crystal & space group & method & VB1–VB2 splitting [eV] \\
\hline
triclinic AgH2P3O9 & No. 2 & ML-r2SCAN & 0.04 \\
LaSe2Cl2 & P-1 & ML-r²SCAN+rVV10 & 0.49 \\
cubic H13C12N9 & No. 195 & ML-r²SCAN+rVV10 & 0.00 \\
triclinic PtSe2Cl6 & No. 2 & ML-r²SCAN+rVV10 & 0.09 \\
monoclinic Sr3Y2UN6 & No. 12 & ML-r2SCAN & 0.02 \\
orthorhombic SrAl2Te4 & No. 62 & ML-r²SCAN+rVV10 & 0.01 \\
monoclinic C12H13CdNO6S2 & No. 4 & ML-r²SCAN+rVV10 & 0.00 \\
monoclinic SrH(OH) & No. 11 & ML-r2SCAN & 0.25 \\
CsAg2TaTe4 & Pna21 & ML-r²SCAN+rVV10 & 0.02 \\
monoclinic Cs3Ca2PaTe6 & No. 12 & ML-r²SCAN+rVV10 & 0.00 \\
Cs2Mo2O7 & P2/c & ML-r2SCAN & 0.00 \\
orthorhombic ZnGaPS & No. 60 & ML-r²SCAN+rVV10 & 0.00 \\
triclinic FrSrZn6Ga4F27 & No. 2 & ML-r2SCAN & 0.01 \\
tetragonal Cs2K5O2Cl3 & No. 139 & ML-r²SCAN+rVV10 & 0.00 \\
orthorhombic NiGaBO4 & No. 63 & ML-r2SCAN & 0.18 \\
monoclinic C16H10F4O2S2 & No. 15 & ML-r²SCAN+rVV10 & 0.00 \\
rhombohedral La3RhSe6 & No. 148 & ML-r2SCAN & 0.01 \\
orthorhombic TlAgCu2Cl4 & No. 23 & ML-r²SCAN+rVV10 & 0.53 \\
trigonal S2P2O11 & No. 162 & ML-r²SCAN+rVV10 & 0.00 \\
YP3O9 & P21/m & ML-r2SCAN & 0.00 \\
orthorhombic RbGaO(MoO4) & No. 33 & ML-r2SCAN & 0.00 \\
monoclinic AuY2ScS6 & No. 15 & ML-r2SCAN & 0.05 \\
orthorhombic Sr7SnP6 & No. 72 & ML-r²SCAN+rVV10 & 0.01 \\
Cl8H4N4As2 & P21/c & ML-r²SCAN+rVV10 & 0.00 \\
Cs4GeBr6 & R-3c & ML-r²SCAN+rVV10 & 0.00 \\
KAuP & Cmce & ML-r²SCAN+rVV10 & 0.08 \\
triclinic C12H9Cl4Si2O2 & No. 2 & ML-r²SCAN+rVV10 & 0.24 \\
orthorhombic Ba2HfSe4 & No. 55 & ML-r²SCAN+rVV10 & 0.06 \\
monoclinic Al8O7Cl8 & No. 11 & ML-r²SCAN+rVV10 & 0.13 \\
monoclinic C26H39I2DyN2O4 & No. 5 & ML-r²SCAN+rVV10 & 0.04 \\
trigonal Tl2MgSiSe4 & No. 143 & ML-r²SCAN+rVV10 & 0.36 \\
triclinic O19H15N2P & No. 2 & ML-r²SCAN+rVV10 & 0.01 \\